Surrogate-model predictions

{"compound": "rutile GeO2", "system": "nearest-neighbour configuration of substitutional Nb on the Ge site and an interstitial Mn atom", "method": "ML-HSE06", "binding energy of the pair in charge state 0 [eV]": 0.51}